Surrogate-model predictions

ML-predicted r²SCAN+rVV10 run on I4/mmm Hf3Te2(001)/F-43m InSb(110) (remark: this method failed a lab check: work of separation) finished: interface separation energy = 0.2 J/m^2
ML-predicted r²SCAN+rVV10 run on P6_3mc MoN(10-10)/Im-3 IrP3(100) (remark: this method failed a lab check: work of separation) finished: interface separation energy = 2.6 J/m^2
ML-predicted r²SCAN+rVV10 run on P-3m1 Zr5Te6(10-10)/P2_1/m TaSe3(10-1) finished: interface separation energy = 0.4 J/m^2
ML-predicted r²SCAN+rVV10 run on P-6m2 GaSe(0001)/R-3m NaLuS2(0001) finished: interface separation energy = 0.3 J/m^2
ML-predicted r²SCAN+rVV10 run on I-4 Zr3Te(101)/I-42d AgInS2(101) (remark: this method failed a lab check: work of separation) finished: interface separation energy = 2.3 J/m^2
ML-predicted r²SCAN+rVV10 run on P4/mmm FePt(101)/Fd-3m Ge(111) (remark: this method failed a lab check: work of separation) finished: interface separation energy = 2.2 J/m^2
ML-predicted r²SCAN+rVV10 run on Pnma Ni3B(010) on Pm-3m RuAl(110) finished: interface separation energy = 5 J/m^2
ML-predicted r²SCAN+rVV10 run on Fm-3m Co2MnSi(111)/P2_1/c La2Si2O7(001) (remark: this method failed a lab check: work of separation) finished: interface separation energy = 1.4 J/m^2
ML-predicted r²SCAN+rVV10 run on Fm-3m LiH(100) on R-3m Sr3V2O8(0001) finished: interface separation energy = 0.6 J/m^2
ML-predicted r²SCAN+rVV10 run on Fm-3m TaC(100)/Pm-3m LaAlO3(110) (remark: this method failed a lab check: work of separation) finished: interface separation energy = 1.5 J/m^2
ML-predicted r²SCAN+rVV10 run on Pnma SnS(100)/R-3m B6O(10-11) finished: interface separation energy = 1.6 J/m^2
ML-predicted r²SCAN+rVV10 run on Fd-3m C(100)/Pmmn CrSBr(001) finished: interface separation energy = 0.7 J/m^2